Estimates for ideal, clean interfaces

compound, functional, remark, work of separation [J/m²]
cubic GeTe (100) covered by MnGa (001), ML-estimated r2SCAN+rVV10, this method failed a lab check: work of separation, 2.17
Pt3Sn(111) on MoO3(100) (molybdite structure), ML-estimated r2SCAN+rVV10, this method failed a lab check: a work of adhesion's change between two substrates, 0.72
CaNb₂O₆ (100) covered by YScO₃ (001), ML-estimated r2SCAN+rVV10, -, 1.03
LaYO₃ (001) covered by ZnSe₂ (110), ML-estimated r2SCAN+rVV10, -, 1.29
interface between Pb (001) and wurtzite-structured ZnO (11−20), ML-estimated r2SCAN+rVV10, this method failed a lab check: a work of adhesion's change between two substrates, 0.65
HfSiO₄ (101) covered by Rb₂PtC₂ (10-10), ML-estimated r2SCAN+rVV10, -, 0.74
Ti₃Se₄ (10-10) covered by TaB₂ (10-11), ML-estimated r2SCAN+rVV10, -, 1.65
Tc (0001) covered by Al (111), ML-estimated r2SCAN+rVV10, -, 4.72
P-6m2 InSe(0001) on I222 Ag2BaSnS4(010), ML-estimated r2SCAN+rVV10, -, 0.22
interface between Y (0001) and C49-structured ZrSi₂ (001), ML-estimated r2SCAN+rVV10, "this method has passed no lab check, and failed one on pairs that react", 2.78
NbB (111) covered by PdGe (101), ML-estimated r2SCAN+rVV10, -, 3.26
LaZn (100) covered by WSi₂ (001), ML-estimated r2SCAN+rVV10, -, 3.34
CoF₂ (110) covered by CdTe (100), ML-estimated r2SCAN+rVV10, -, 0.49
hexagonal MoS₂ (0001) covered by VNi₃ (112), ML-estimated r2SCAN+rVV10, this method failed a lab check: work of separation, 1.43
SiO₂ (100) (I-42d) covered by Ti₅Si₃ (10-10), ML-estimated r2SCAN+rVV10, this method failed a lab check: work of separation, 3.18
AlSb (110) covered by Al (100), ML-estimated r2SCAN+rVV10, this method failed a lab check: work of separation, 0.98